BeCs2Se2(0 1 0) slab in Ibam, No. 72; ML-r2SCAN+rVV10; ionisation energy: 2.98 eV
trigonal MgI2(0001) deposited on tetragonal Ga2AsP(112) [zincblende (110)]; ML-r2SCAN+rVV10 with HSE06 band edges; ΔE_v (MgI2 relative to Ga2AsP): -1.49 eV
AuGaTe2 in Ibam; ML-r2SCAN+rVV10; ΔH_f: -0.23 eV/atom
crystalline TiZrN2/amorphous Al2O3 stack; ML-DFT (r2SCAN) (remark: a learned potential made the glass); unrelaxed W_ad: 1.57 J m-2
glassy Y22.8Sc8.9Ge6.9O61.4; an ML model of a learned potential; mass density ρ_m: 4.60 g/cm3
Fm-3m ThO2(110) on Pnma CaZrO3(010); ML-r2SCAN+rVV10 with HSE06 band edges; ΔE_v (ThO2 relative to CaZrO3): -0.03 eV
orthorhombic BaBr2(100) deposited on cubic HfPdSn(110); ML-r2SCAN+rVV10 with HSE06 band edges; ΔE_v (BaBr2 relative to HfPdSn): -3.46 eV
C8H12N2O2 in P2_1/c, No. 14; ML-r2SCAN+rVV10; CBM effective mass: 4.2 m0
Cr3Mg6YbO4F17 in P-6m2, No. 187; ML-r2SCAN+U; ω_p: 0.27 eV
InP0.9375As0.0625/In0.75Al0.0625Ga0.1875P interface, (001) orientation, at the in-plane lattice constant of InP; ML-HSE06 + SOC (remark: this method failed a lab check); ΔE_c (In0.75Al0.0625Ga0.1875P relative to InAs0.0625P0.9375): 0.15 eV
TiVO5H in Cc, No. 9; ML-r2SCAN+U; effective mass of holes: 3.5 m0
CaAl2SnN4 in I-42m; ML-DFT (r2SCAN); static k value: 10.4
Al2Pt13(1 0 1) slab in C2/m, No. 12; ML-DFT (PBEsol); surface energy σ: 1.81 J m-2
BaSi/amorphous HfO2 stack, interfacial oxygen 4.5 nm⁻²; ML-DFT (r2SCAN) (remark: a learned potential made the glass; this method failed a lab check); effective work function: 3.43 eV
In2GeTe in I-42d, No. 122, neutral Te monovacancy, at the Te-rich extreme; ML-r2SCANh; formation energy E_f: 2.82 eV
FeCuSeS in Pmm2, No. 25, temp. 300 K; ML-DFT (r2SCAN); k_L (no isotope scattering): 7.8 W/(m·K)